Source of all values: a machine-learned model estimating the named method's output, not calculations or measurements. Some random noise has been added.

Using ML-predicted r2SCAN, we find that the relaxed separation energy per unit area for the Pd(001)/Al2O3(11-20) (corundum structure) interface with a sheet density of 9.8e14 S atoms per cm² (remark: not checked against measurements) is about 0.0 J/m2.
With exchange and correlation described by ML-predicted r2SCAN, the segregation energy (negative when the best interface site is more stable than a site inside the semiconductor) for one H atom in an interstitial position at the plane of contact between ZrSi2 and Ge(110) (remark: an idealized interface) is about -1.1 eV.
The work of separation (relaxed separated slabs minus the joined interface, per unit area, with the impurity on its preferred side) that ML-predicted r2SCAN assigns to Al-ended Nb2AlC(0001) (211 MAX structure) covered first with P impurities at 1.3e15 cm⁻² and then with Au(001) (remark: not checked against measurements) is about 1.0 J/m2.
If ML-predicted r2SCAN is used for an extra Fe atom between lattice sites sitting between the VGe2 film and the Si(110) surface (remark: an idealized interface), the resulting best-site segregation energy (interface minus semiconductor interior) is -2.8 eV.
Here the pairing energy (isolated neutral defects minus neutral pair, positive if bound) for Si containing the W interstitial and the Co_i defect as nearest neighbours is given by ML-predicted HSE06 as 1.53 eV.
Applied to the Zr(0001)/TiSi(110) (FeB structure) boundary decorated with Zr at 1/2 monolayer coverage (remark: not checked against measurements), ML-predicted r2SCAN gives the work of separation (relaxed separated slabs minus the joined interface, per unit area, with the impurity on its preferred side) as about 3.24 J/m².
Modelling the B_Si substitutional defect at the boundary between Si(001) and a film of YIr (remark: an idealized interface) with ML-predicted r2SCAN, one finds that the segregation energy per atom (most stable interface position minus a position inside the semiconductor) is -0.85 eV.
If you need the neutral complex binding energy for Ba on the Si sublattice immediately neighbouring the Hf interstitial in Si, ML-predicted HSE06 gives about 2.52 eV.
Based on ML-predicted HSE06, the binding energy (separated minus paired, all defects neutral) for a defect pair in Y2O3 with an extra Cl atom between lattice sites next to the Y monovacancy is estimated at 3.6 eV.
Here the binding energy (separated minus paired, all defects neutral) for Mn occupying one Sn site and Sr substituting for Sn in adjacent positions in the litharge-type SnO lattice is given by ML-predicted HSE06 as about 0.6 eV.
Q: What is the ML-predicted r2SCAN+rVV10 relaxed film-substrate work of separation for the interface between CoAl(110) and Co-ended FeSi-type CoSi(111) containing Cl at an areal density of 9.0 nm^-2 (remark: this method has passed no lab check, and failed one on pairs that react)? A: 0.81 J/m2.
The ML-predicted r2SCAN+rVV10 result for the interfacial work of separation of the TiN(001)/rutile-type OsO2(110) interface after the addition of S at a coverage of 0.30 ML (remark: this method has passed no lab check, and failed one on pairs that react) is about 2.21 J/m2.
In ML-predicted HSE06, the binding energy (energy released when two neutral defects form a neutral pair) associated with the Ba_Si substitutional defect next to a vacant Si site in ZrSiO4 is 1.8 eV.
The neutral-state binding energy that ML-predicted HSE06 assigns to the Bi-on-As substitution immediately neighbouring C substituting for Al in AlAs is 1.5 eV.
ML-predicted HSE06 puts the defect-pair binding energy (all species neutral, positive for attraction) for Ni at a site normally held by Al and Zr substituting for Al in adjacent positions in the θ-Al2O3 lattice at 1.4 eV.
